Compound & Space group & Functional & L* value \\
\hline
Sr2Pd15Ga2 & C2 & ML-r²SCAN & 80.1 \\
HfZr$_{9}$Pd$_{3}$C$_{2}$N$_{3}$ & #11 & ML-r²SCAN & 74.8 \\
Mg4Ag4Sr3 & C2/m & ML-r²SCAN & 89.1 \\
LaAg2In4 & Cmmm & ML-r²SCAN & 86.2 \\
Mg2Pt9Al & P4/mmm & ML-r²SCAN & 83.9 \\
Ag$_{6}$ZnSb & #123 & ML-r²SCAN & 87.7 \\
Hf4TiGa4Sn7 & C2 & ML-r²SCAN & 80.6 \\
La$_{8}$Rh$_{3}$Ir & #8 & ML-r²SCAN & 74.5 \\
CuCa$_{2}$Ag$_{2}$Ge$_{2}$ & #166 & ML-r²SCAN & 73.8 \\
SrMg$_{2}$PaSi & #107 & ML-r²SCAN & 77.4 \\
Ba$_{2}$PtZn$_{3}$In$_{4}$ & #115 & ML-r²SCAN & 80.6 \\
Cu$_{3}$Zn$_{2}$ & #43 & ML-r²SCAN & 84.7 \\
MgAg$_{2}$In$_{2}$ & #164 & ML-r²SCAN & 85.6 \\
Ir$_{2}$Pd$_{4}$Ge & #123 & ML-r²SCAN & 84.7 \\
Ta$_{2}$VNi$_{6}$Ga$_{3}$ & #139 & ML-r²SCAN & 75.6 \\
LaScGa2Pd & P4/mmm & ML-r²SCAN & 79.3 \\
MgAlCoPd$_{3}$Rh$_{16}$ & #216 & ML-r²SCAN & 89.7 \\
La3Rh2CuHg3 & P-62m & ML-r²SCAN & 78.9 \\
BaAlSn$_{4}$ & #2 & ML-r²SCAN & 82.5 \\
BaSr$_{4}$Ca$_{4}$Y$_{2}$Al$_{9}$ & #166 & ML-r²SCAN & 78.6 \\
Pt6ZnIn & Fm-3m & ML-r²SCAN & 84.7 \\
La$_{2}$Cu$_{3}$WSn$_{4}$ & #115 & ML-r²SCAN & 77.7 \\
ScGaGe$_{2}$ & #63 & ML-r²SCAN & 83.5 \\
In$_{3}$Si$_{8}$AgPdPt$_{3}$ & #127 & ML-r²SCAN & 78.5 \\
LaCu$_{4}$Al & #65 & ML-r²SCAN & 80.6 \\
SbHfS$_{2}$ & #160 & ML-r²SCAN & 68.6 \\
Cu$_{5}$IrZn$_{6}$ & #65 & ML-r²SCAN & 84.3 \\
LaTa15Fe2B2Mo2 & P6/mmm & ML-r²SCAN & 80.4 \\
Sr$_{3}$Au$_{2}$Al$_{7}$ & #166 & ML-r²SCAN & 81.9 \\
Sc$_{2}$ZrRu$_{3}$ & #123 & ML-r²SCAN & 74.2 \\
BaCaY10Mg6Al2 & Pmmm & ML-r²SCAN & 78.7 \\
Ti4PdIr & P4/mcc & ML-r²SCAN & 78.4 \\